Predictions of a model fitted to DFT (not first-principles results)

trigonal Nb4Co7Zn (space group #164)
functional: ML-r²SCAN+rVV10
lead of parallel spins over the best other order: 3 meV per magnetic atom

triclinic MnFeSi3S3 (space group #2)
functional: ML-r2SCAN meta-GGA
lead of parallel spins over the best other order: -8 meV per magnetic atom